Values estimated by a neural network.

Q: What does ML-DFT-r2SCAN give for Cu and Mg on each other's sites in CuMgF5 in C2/c (charge: 0)?
A: The site-exchange energy for two neighboring atoms is 0.85 eV.

Task: estimate the ML-r2SCAN+rVV10 result for glassy Ta-In-Sr-Si-O (cation ratio Ta:In:Sr:Si = 38:29:21:12) (remark: a learned potential made the glass).
Answer: elastic modulus (E) 82 GPa

Q: What does ML-r2SCAN+U give for SrNiVO6 in P312?
A: The effective mass (holes) is 4.1 mₑ.

Q: What does ML-r2SCAN+rVV10 give for glassy La-Hf-Sc-O (cation ratio La:Hf:Sc = 71:23:6) (remark: a learned potential made the glass)?
A: The dens. is 6.82 g/cm3.

Q: What does an ML model of a dielectric-dependent hybrid+SOC give for BaZr0.5Sn0.5O3/PbHfO3 on SrTiO3(001) (remark: this method failed a lab check)?
A: The E_v(BaZr₀.₅Sn₀.₅O₃) - E_v(PbHfO₃) is -1.28 eV.

Task: estimate the ML-DFT-r2SCAN result for Nb₂WO₅I₆ in #5.
Answer: estimated E_g 0.71 eV

Q: What does ML-r2SCAN+rVV10 with HSE06 band edges give for a W-on-S antisite defect in tungsten(IV) sulfide in #194 (remark: further charges may be stable)?
A: The trap level E_t − E_v (+1/0) is 0.73 eV.

Task: estimate the ML model of a dielectric-dependent hybrid+SOC result for a β-(AlₓIn₁₋ₓ)₂O₃ (x = 0.75)/β-AlInₓGa₁₋ₓO₃ (x = 0.5) heterostructure, pseudomorphic on β-Al₀.₂₅Ga₁.₇₅O₃(001) (remark: this method failed a lab check).
Answer: E_v(β-Al₁.₅In₀.₅O₃) - E_v(β-AlIn₀.₅Ga₀.₅O₃) -0.31 eV

Q: What does ML-DFT-r2SCAN give for the (0001) surface of Al6Tl2O in P-3m1?
A: The surface energy per unit area is 0.30 J/m².

Q: What does ML-r2SCAN+rVV10 give for discandium trisulfide in #70?
A: The isotopically pure average lattice thermal conductivity at room temperature (r2SCAN, BTE) is 5.9 W/m·K.

Task: estimate the ML-HSE06+SOC result for GaAs0.375Sb0.625/In0.25Ga0.75Sb on InP(110) (remark: this method failed a lab check).
Answer: E_v(GaAs₀.₃₇₅Sb₀.₆₂₅) - E_v(In₀.₂₅Ga₀.₇₅Sb) -0.47 eV

Task: estimate the ML-r2SCAN+rVV10 result for the hexagonal SrPd₅(0001)/orthorhombic AlInN₂(110) [wurtzite (10-10)] interface, fit 2 (remark: this method failed a lab check).
Answer: ideal work of separation 2.44 J/m²

Q: What does ML-RPBE give for BaLaBiO₄(103) in #19?
A: The RPBE-calculated adsorption energy E_ads for OH is 0.51 eV.

Task: estimate the ML-r2SCAN, quasi-harmonic to first order result for Mg₂MnNb₃C₂ in #194.
Answer: mean linear thermal expansion coefficient at room temperature from r2SCAN 7.8 ppm/°C

Task: estimate the ML-DFT-r2SCAN result for KYMg₄Se₆ in #164.
Answer: static ε_r 9.0

Q: What does ML-r2SCAN+U give for AgTiVF₆ in #15?
A: The estimated E_g is 1.23 eV.